Machine-learning estimates for known or invented materials:

crystal  space group  case  theory  remark  result
HfO2 with a crystalline RuOs overlayer  -  -  ML-r²SCAN  a learned potential made the glass; this method failed a lab check  effective work function 4.61 eV
amorphous As22Ag11Se67  -  -  ML-r²SCAN+rVV10  a learned potential made the glass  Young's modulus 19.6 GPa
amorphous Ti53Ga17S7Se23  -  -  ML-r²SCAN with HSE06's shift  a learned potential made the glass; this method failed a lab check  estimated Tauc gap 2.68 eV
Re(0001) on YAlO3(010) (orthorhombic perovskite structure)  -  -  ML-r²SCAN+rVV10 with HSE06 band edges  -  electron barrier 3.85 eV
ZrAu4Ga2  R-3m  neutral Zr vacancy, Zr-rich  ML-r²SCAN  -  formation energy 1.87 eV
Zn0.6875Cd0.3125Se/Si0.78125Ge0.21875 interface on a (001) Si substrate  -  -  ML-HSE06 + SOC  this method failed a lab check  hole barrier from the first layer into the second -0.57 eV
hexagonal Rh2SnIn2AlNb2  P-62m  -  ML-r²SCAN  -  shear modulus 53 GPa
monoclinic AgSbSe(201) slab  C2/m  -  ML-r²SCAN  -  work function 4.80 eV
a-SiBN (atomic ratio Si:B:N = 82:14:4, density 2.479 g/cm³)  -  -  ML-r²SCAN+rVV10  a learned potential made the glass  formation energy 0.24 eV/atom
hexagonal Mo2GaC (0001) on top of TiSi2 (111) (Fddd)  -  -  ML-r²SCAN+rVV10  this method failed a lab check  work of separation 4.33 J/m²
tetragonal Ti5ScN3  P4/mmm  -  ML-HSE06  -  estimated band gap 0.00 eV
Sr6CaHf(BO3)6  R-3  N on O's site, in the growth that favours it most  ML-r²SCAN with HSE06 band edges  further charges may be stable  formation energy with Fermi level in mid gap 1.61 eV
tetragonal Sb4Pt8RhAu  I4/mmm  -  ML-r²SCAN  -  plasma frequency 3.91 eV
hexagonal Ru2La(10-10) slab  P63/mmc  -  ML-r²SCAN+rVV10  -  surface energy 1.66 J/m2
Al0.3125Ga0.6875As0.9375P0.0625/AlSb interface on a (001) GaAs0.1875P0.8125 substrate  -  -  ML-HSE06 + SOC  this method failed a lab check  electron barrier from the first layer into the second -0.59 eV
cubic TiHfNi2O6  Fm-3m  -  ML-r²SCAN  without LO-TO splitting  highest zone-center phonon frequency 778 cm-1
a-La-Si-O-N (cation ratio La:Si = 60:40, N/(N+O) = 0.21)  -  -  ML-r²SCAN  a learned potential made the glass  formation energy -2.99 eV/atom
CuBiO2  R-3m  Cu migration by the vacancy mechanism, charge: 1, path: the easiest  ML-r²SCAN on a learned potential's paths  -  migration barrier 1.14 eV
amorphous C75P15Co10  -  -  ML-r²SCAN  a learned potential made the glass  density 4.64 g/cm³
tetragonal La2Si(110) slab  I4/mmm  -  ML-r²SCAN  -  adsorption energy of F by r2SCAN -3.05 eV
amorphous Si55Co25Ta20 oxide  -  -  ML-HSE06  a learned potential made the glass  estimated gap with tail states 4.80 eV
orthorhombic SnThGe  Cmcm  -  ML-r²SCAN+rVV10  -  formation energy -0.67 eV/atom
rhombohedral ScGa3O6  R-3  -  ML-r²SCAN  -  electronic permittivity by r2SCAN 4.07
orthorhombic Ge7H11BiN10O6  I212121  -  ML-r²SCAN+rVV10  -  hole mass 4.4 m_e